Estimated by a model fitted to DFT

With ML-predicted r²SCAN+rVV10, we obtain for Cmcm Nb2B3(010) on P-4m2 InGaP2(100) [zincblende (110)] (remark: this method failed a lab check: work of separation) a work of separation of 2.7 J/m².
With ML-predicted r²SCAN+rVV10, we obtain for Ga(100)/LiZn(111) a work of separation of 1.8 J/m².